Properties predicted by machine learning (not calculations).

compound & functional & remark & formation energy E_f [eV/atom] \\
\hline
Si–Ti–O glass (25.3 at.% Si, 8 at.% Ti and 66.7 at.% O) & ML-r²SCAN & a learned potential made the glass & -2.94 \\
AgSiSeS glass (atomic ratio Ag:Si:Se:S = 59:9:16:16) & ML-r2SCAN+D3 & a learned potential made the glass & -0.84 \\
Si–Ti–Al–O glass (28.3 at.% Si, 3.4 at.% Ti, 2 at.% Al and 66.3 at.% O) & ML-r²SCAN & a learned potential made the glass & -2.95 \\
GeSiSb glass (atomic ratio Ge:Si:Sb = 17:75:8) & ML-r2SCAN+D3 & a learned potential made the glass & -0.36 \\